film of monoclinic BiVO<sub>4</sub> (010) on La<sub>2</sub>SiO<sub>5</sub> (100)
functional: ML-r²SCAN+rVV10 with HSE06 band edges
valence-band edge of BiVO<sub>4</sub> above that of La<sub>2</sub>SiO<sub>5</sub>: 0.15 eV

film of BaS (100) on PbS (100)
functional: ML-r²SCAN+rVV10 with HSE06 band edges
valence-band edge of BaS above that of PbS: -1.51 eV

film of orthorhombic SrZrO<sub>3</sub> (010) on ZnF<sub>2</sub> (110)
functional: ML-r²SCAN+rVV10 with HSE06 band edges
valence-band edge of SrZrO<sub>3</sub> above that of ZnF<sub>2</sub>: 1.70 eV

film of MgO (100) on CdTe (110)
functional: ML-r²SCAN+rVV10 with HSE06 band edges
valence-band edge of MgO above that of CdTe: -1.07 eV